These calculated values have been blurred a little, so none is exact.

If approximate HSE06 hybrid DFT is used for the Y_Zr-Y_Zr complex in baddeleyite (ZrO₂), the resulting (0/2−) level's depth below the conduction band minimum is 4.5 eV.
For the Si_Al-Si_Al complex in alpha-Al₂O₃ (R3̄c, No. 167), the approximate HSE06 hybrid DFT (2+/2−) level's depth below the conduction band minimum is 1.68 eV.
Evaluating the (0/−) level's depth below the conduction band minimum for the Fe_Ga-P_N complex in GaN (gallium nitride) with approximate HSE06 hybrid DFT gives 0.5 eV.
Modelling the Ga_Si-N_O complex in α-quartz SiO₂ (P3₂21, No. 154) with approximate HSE06 hybrid DFT, one finds that the (−/2−) level's depth below the conduction band minimum is 2.36 eV.
Property: (3+/2+) level's depth below the conduction band minimum; system: N on O's site next to interstitial Cu in α-Al2O3 (R-3c); approximate HSE06 hybrid DFT value: 7.3 eV.
